Within ML-r²SCAN, a ScCu2Ga contact on H-terminated diamond(001) is found to have an interface energy of 1.36 J/m².
AlPaC2 (P3m1) was studied in ML-r²SCAN, where its estimated band gap equals 0.84 eV.
the Ru(0001)–single-layer SnS interface was studied in ML-r2SCAN+rVV10 with HSE06 band edges (remark: this method failed a lab check), where its electron barrier equals 0.82 eV.
the monoclinic Bi2O3(010)/hexagonal Si3N4(11-20) interface was studied in ML-r2SCAN+rVV10 with HSE06 band edges, where its valence offset (film less substrate) equals 0.27 eV.
Within ML-r2SCAN+rVV10, Re2CdHgO8 (C2/m) is found to have a hole mass of 3.5 m_e.
Within ML-r²SCAN, Sr3MoO6 (R-3) (remark: without LO-TO splitting) is found to have a highest zone-center phonon of 752 cm-1.
Within ML-r²SCAN, Zr2Mn2LuLi3N6 (P-1) is found to have a bulk modulus of 136 GPa.
the cubic MgSe(100)/cubic Cu3TaS4(100) interface was studied in ML-r2SCAN+rVV10 with HSE06 band edges, where its valence offset (film less substrate) equals 0.44 eV.
Within ML-r²SCAN, AlTiCo2 (211) (Fm-3m) is found to have a work function of 3.98 eV.
Within ML-r²SCAN, Bi2Sc2HfTe4 (001) (I-4m2) is found to have a surface energy of 0.25 J/m2.
Within ML-r²SCAN, CoRbC4O4 (110) (C2/c) (from the bulk band edges) is found to have an ionization potential of 6.40 eV.
Within ML-r²SCAN, Al8Ga24PdRh3 (Pca21) is found to have a formation energy of -0.22 eV/atom.